Estimates for ideal, clean interfaces

Cr5B3(001) [I4/mcm]/HfMo2(100) [Fd-3m]
functional: ML-estimated r2SCAN+rVV10
work of separation: 5.6 J/m²

LuRh2(110) [Fd-3m]/V2B3(010) [Cmcm]
functional: ML-estimated r2SCAN+rVV10
work of separation: 4.6 J/m²

Nb3Se4(10-10) [P6_3/m]/YPt3(110) [Pm-3m]
functional: ML-estimated r2SCAN+rVV10
work of separation: 2.3 J/m²

VN(100) [Fm-3m]/Pb(100) [Fm-3m]
functional: ML-estimated r2SCAN+rVV10
work of separation: 0.8 J/m²

PbS(100) [Fm-3m]/LaCuO2(01-12) [R-3m]
functional: ML-estimated r2SCAN+rVV10
work of separation: 0.6 J/m²

Fm-3m Pb(100) on P63mc AlN(10-10)
functional: ML-estimated r2SCAN+rVV10
remark: this method failed a lab check: work of separation
work of separation: 1 J/m²

Cmcm CrB(021) on P-3m1 Ba5Ta4O15(0001)
functional: ML-estimated r2SCAN+rVV10
remark: this method failed a lab check: work of separation
work of separation: 0.6 J/m²

WC(11-20) [P-6m2]/CuInSe2(103) [I-42d]
functional: ML-estimated r2SCAN+rVV10
remark: this method failed a lab check: work of separation
work of separation: 2.4 J/m²

LaZn(100) [Pm-3m]/CaTiO3(010) [Pnma]
functional: ML-estimated r2SCAN+rVV10
remark: this method failed a lab check: work of separation
work of separation: 3 J/m²

CaF2(110) [Fm-3m]/Cs2TeCl6(110) [Fm-3m]
functional: ML-estimated r2SCAN+rVV10
work of separation: 0.2 J/m²

NbC(100) [Fm-3m]/SrZrN2(10-14) [R-3m]
functional: ML-estimated r2SCAN+rVV10
remark: this method failed a lab check: work of separation
work of separation: 1.1 J/m²

NiAl(110) [Pm-3m]/Bi2Se3(0001) [R-3m]
functional: ML-estimated r2SCAN+rVV10
remark: this method failed a lab check: work of separation
work of separation: 0.7 J/m²

HfS3(001) [P2_1/m]/HfZrO4(001) [P-1] [baddeleyite (001)]
functional: ML-estimated r2SCAN+rVV10
work of separation: 0.3 J/m²

CuZn(110) on HfC(001) (rock salt structure)
functional: ML-estimated r2SCAN+rVV10
remark: this method has passed no lab check, and failed one on pairs that react
work of separation: 2.2 J/m²

TiH2(101) [I4/mmm]/Bi2O2Se(112) [I4/mmm]
functional: ML-estimated r2SCAN+rVV10
remark: this method failed a lab check: work of separation
work of separation: 1.3 J/m²

Au(100) [Fm-3m]/Ag2SiS3(001) [P2_1/c]
functional: ML-estimated r2SCAN+rVV10
remark: this method failed a lab check: work of separation
work of separation: 1 J/m²